Machine-learning estimates, not calculations

With ML-HSE06, we obtain for Ti substituting for Hf paired with the Mn_Hf substitutional defect at nearest-neighbour distance in polar orthorhombic HfO2 (Pca21) an energy lowering upon pairing, Mn_Hf(-1) + Ti_Hf(0) → Mn_Hf–Ti_Hf(-1) of 0.2 eV. With surrogate r2SCAN, we obtain for Sn in interstitial configuration, q = +2 in zinc-blende GaP a migration barrier of 1.35 eV. With ML-estimated HSE06, we obtain for Ba on Zr's site next to Nb on Zr's site in monoclinic ZrO2 (P21/c) a binding energy with the Fermi level at the conduction band's bottom of -0.23 eV. With ML-predicted HSE06, we obtain for the nearest-neighbour configuration of Mg at a site normally held by Si and a single C atom replacing N in β-Si3N4 a binding energy (positive if they attract) (C_N(+1) + Mg_Si(-1) → C_N–Mg_Si(0)) of 1.28 eV. Calculations on substitutional P on the Si site as a nearest neighbour of a single C interstitial in diamond cubic Si with estimated HSE06 yield a neutral binding energy of 0.99 eV. With ML-predicted r2SCAN, we obtain for interstitial germanium diffusion in AlN (P63mc) (wurtzite, charge +2) a kinetic barrier to long-range diffusion of 1.06 eV. With ML-HSE06, we obtain for H at an interstitial site and the Fe_i defect side by side in C (Fd-3m) a binding energy (positive if they attract) (Fermi level at mid-gap) of 1.93 eV. Calculations on Ni on In moving with a neighbouring V_In with charge -2 in In2O3 (Ia-3) (bixbyite) with estimated HSE06 yield a migration enthalpy of 2.13 eV. Calculations on the Mo-on-Ga substitution in the first coordination shell of the S-on-O substitution in β-Ga2O3 with surrogate HSE06 yield an energy released by the reaction Mo_Ga(+2) + S_O(+4) → Mo_Ga–S_O(+6) of -1.97 eV. With ML-estimated HSE06, we obtain for the Br_N-Li_Ga pair in wurtzite GaN a defect-pair binding energy for Br_N(+2) + Li_Ga(0) → Br_N–Li_Ga(+2) of 1.71 eV. With estimated r2SCAN, we obtain for Na(i) [+1] in rock-salt MgO a long-range migration barrier of 1.29 eV. Calculations on one Y atom in place of a host Al atom immediately neighbouring substitutional Na on the Al site in α-Al2O3 (R-3c) with estimated HSE06 yield a binding energy in the neutral charge state of 0.53 eV.